Estimates, from a fitted model

ML-estimated coefficient of linear thermal expansion [10⁻⁶/K]
GeHgIr2Ti: 9.5
LaB5.567Cu0.293: 6.7
Er2Pd2O7: 7.8
S3ScSm: 11.8
Cs1.44Ti3.41Mn4.59O16: 8.8
V6S: 8.9
NaCl-type PTm: 9.8
HfAlPt2 (space group Fm-3m): 11.3
GdNaO8Te2: 11.8